Lu<sub>2</sub>Mg<sub>3</sub>Ga<sub>5</sub>Fe<sub>3</sub>Sn<sub>4</sub> (Fmmm) by ML-r2SCAN (remark: probably metallic, and in good metals electrons carry most of the heat) -> lower limit of lattice thermal conductivity 0.699 W/(m K)
CoV<sub>4</sub>Ni<sub>4</sub>P<sub>4</sub> (I4/m) by ML-r2SCAN (remark: probably metallic, and in good metals electrons carry most of the heat) -> lower limit of lattice thermal conductivity 1.65 W/(m K)